Approximate values from a learned model for materials that may not exist:

We ran ML-r2SCAN with HSE06 band edges on ZrMo2 on ZnO(000-1) (remark: this method failed a lab check) and found that its φ_Bn is 0.14 eV.
When the F-terminated diamond(111)/YIr interface is calculated with ML-r2SCAN with HSE06 band edges (remark: this method failed a lab check), the φ_Bn is 0.72 eV.
When the AlGaN₂(0001̄)/WIr₃ interface is calculated with ML-r2SCAN with HSE06 band edges (remark: this method failed a lab check), the φ_Bn is 2.11 eV.
When the AlGaAs₂(110)/TaSn₂ interface is calculated with ML-r2SCAN with HSE06 band edges (remark: this method failed a lab check), the φ_Bn is 1.03 eV.